## bilayer ZrVSe4
ML-r²SCAN+rVV10 results
remark: this method failed a lab check
ideal work of separation: 0.333 J/m^2

## two-layer SrMoSe$_{3}$
ML-r²SCAN+rVV10 results
remark: this method failed a lab check
ideal work of separation: 0.352 J/m^2

## bilayer Nb3TeI7
ML-r²SCAN+rVV10 results
remark: this method failed a lab check
ideal work of separation: 0.259 J/m^2

## two-layer CoCl$_{2}$
ML-r²SCAN+rVV10 results
remark: this method failed a lab check
ideal work of separation: 0.207 J/m^2